Provenance: each value below was estimated by a machine-learned model emulating the named method, and none was calculated or measured. Some random noise has been added.

Applied to the Mg(0001)/Ti2N(111) interface after the addition of 4.7 atoms of magnesium per square nanometre (remark: not checked against measurements), ML-r²SCAN gives the work of separation (relaxed, with the impurity staying on whichever surface gives the lower energy) as about 1.51 J m-2.
Entry for Co at an interstitial site paired with S at an interstitial site (Co_{i}–S_{i}) in beta-gallium sesquioxide (C2/m, no. 12): ML-HSE binding energy (positive if they attract) (between neutral defects) = 3.8 eV.
If you need the complex binding energy (neutral pair from neutral constituents, energy cost of separating the pair) for a pair made of substitutional aluminum on the silicon site and interstitial tungsten (Al_Si–Wᵢ) in sinoite (Si₂N₂O), ML-HSE gives about 5.1 eV.
Within ML-r²SCAN, the segregation energy (best interface site versus semiconductor bulk, negative values favour pile-up) for an interface between HfMo2 and Si(110) containing substitutional indium (remark: an idealized interface) comes to about -2.6 eV.
ML-r²SCAN+rVV10 work of adhesion (energy per area to part the interface into relaxed surfaces, leaving the impurity where the energy is lower) for Cu(111) on CaO(001) with 2.5 fluorine atoms per square nanometre between them (remark: this method failed a lab check: a work of adhesion's change between two substrates): about 1.0 J m-2.
Question: For the HfSi2/SiGe(100) heterointerface hosting the cobalt interstitial (remark: an idealized interface), what is the segregation energy (best interface site versus semiconductor bulk, negative values favour pile-up) in ML-r²SCAN? Answer: about -2.2 eV.
Method: ML-HSE; property: cumulative binding energy; structure: a vacant site bordered by one Se and two C in substitutional positions in Ge (remark: all defects neutral); value: 2.8 eV.
The ML-r²SCAN functional places the impurity-modified work of separation for TiN(001) on ε-TaN-structured TaN(10-11) with 7.2 atoms/nm² of fluorine between them (remark: not checked against measurements) at 0.7 J m-2.
When Cu3Au(111) on CaF2(111) with an amount of hydrogen equivalent to 3/4 ML where the two meet (remark: this method failed a lab check: a work of adhesion's change between two substrates) is treated with ML-r²SCAN+rVV10, the relaxed interfacial work of separation is 0.3 J m-2.
The entry for Pt(001)/LiTaO3(10-10) with hydrogen at 9.9 atoms per nm² between film and substrate (remark: this method failed a lab check: a work of adhesion's change between two substrates) records the ML-r²SCAN+rVV10 interfacial work of separation (both surfaces relaxed, impurity retained by the one that binds it more strongly) as about 0.6 J m-2.
The table lists the ML-r²SCAN work of separation for tetragonal zirconia-structured ZrO2(101) covered first with nitrogen at a dose of 1.3e15 cm^-2 and then with Ta(110) (remark: not checked against measurements) as 0.43 J m-2.
ML-r²SCAN predicts the interface segregation energy (referenced to the dopant inside the semiconductor, negative if the best interface site attracts it) for a single chromium interstitial located at the Si(100)/CuAl2 boundary (remark: an idealized interface) to be -1.7 eV.
According to ML-r²SCAN, the work of separation after relaxation for LaGaO3(010) coated with Ag(111), with an amount of fluorine equivalent to 0.54 ML at the boundary (remark: not checked against measurements) equals 1.62 J m-2.
